1. MgTi4Se8 (R-3m, No. 166): ML-r²SCAN+rVV10 formation energy with spin-orbit coupling -1.32 eV/atom